* LiCaMnH8 (space group I-4, tetragonal), neutral Li-site vacancy, Li-rich: ML-DFT (r2SCAN) ΔEf 2.61 eV
* amorphous Ru0.9Ca0.1O1.9 on Ga2AsSb: ML-r2SCAN with hybrid band edges (remark: a learned potential made the glass; this method failed a lab check) electron tunneling barrier 0.90 eV
* K2VCl5F (space group I4mm, tetragonal): ML-r2SCAN+U+rVV10 estimated band gap Eg 1.50 eV
* largely disordered RuW deposited on Al2O3, with 4.5 interfacial O atoms per nm²: ML-DFT (r2SCAN) (remark: a learned potential made the glass; this method failed a lab check) WF_eff 4.80 eV
* AgTl5Se8 (space group Cm, monoclinic): ML-r2SCAN+rVV10 estimated band gap Eg 0.00 eV
* Y5S7 (space group C2/m), (10-1) surface: ML-r2SCAN+rVV10 work function Φ 3.39 eV
* AgCuHgSiS4 (space group I-4): ML-DFT (r2SCAN) orientation-averaged linear expansion coefficient α(300 K) 8.7 ppm/°C
* non-crystalline Te0.79Si0.14Sb0.07: ML-r2SCAN with HSE06's shift (remark: a learned potential made the glass; this method failed a lab check) estimated Tauc-plot optical bandgap 0.75 eV
* amorphous La72Si28 oxide: ML-hybrid DFT (HSE06) (remark: a learned potential made the glass) estimated Eg including tail states 5.27 eV
* Si(111) contacted by ScIn3: ML-r2SCAN with HSE06 band edges (remark: this method failed a lab check) n-type SBH 0.27 eV
* lanthanum ytterbium oxide perovskite: ML-r2SCAN, quasi-harmonic to first order r2SCAN-calculated average linear thermal expansivity at T = 300 K 8.0 ppm/°C
* Ba3Au3Be (space group C2/m, monoclinic), neutral Be-site vacancy, Be-rich: ML-DFT (r2SCAN) ΔEf 0.10 eV
* Ba2Cu (space group Pnma): ML-r2SCAN+rVV10 formation energy per atom 0.04 eV/atom
* K3Na(TeO3)2 (space group P-3, trigonal): ML-DFT (r2SCAN) electronic part of the relative permittivity (εel) 2.80
* C12H12Br2NiN2O2 (space group P-1), C vacancy: ML-DD-RSH-CAM (remark: further charges may be stable) trap level Et − Ev (+/0) 0.84 eV
* Mg6ZnCdSe4O4 (space group P3, trigonal): ML-hybrid DFT (HSE06) electronic part of the relative permittivity (εel) 4.24